Estimates for ideal, clean interfaces

Task: estimate the ML-predicted r2SCAN+rVV10 result for Fm-3m CaO(100) on P4/mbm KAlF4(001).
Answer: ideal work of separation 0.5 J/m2

Task: estimate the ML-predicted r2SCAN+rVV10 result for Fdd2 Sr3As4(010) on F-43m GaP(100).
Answer: ideal work of separation 1 J/m2